Estimates for ideal, clean interfaces

formula; functional; remark; work of separation [J/m²]
P-31c Ti3O(0001) covered by Pm-3m TbZn(111); ML-r2SCAN+rVV10; -; 3.25
P6_3/mmc Pt2Si3(0001) covered by P4/mmm NbRu(110); ML-r2SCAN+rVV10; -; 4.05
Fm-3m ZrO2(110) covered by P6_3/mmc Dy(0001); ML-r2SCAN+rVV10; this method failed a lab check: work of separation; 2.13
I4/mcm Nb5Ge3(101) covered by Pm-3m SrMg(111); ML-r2SCAN+rVV10; -; 2.29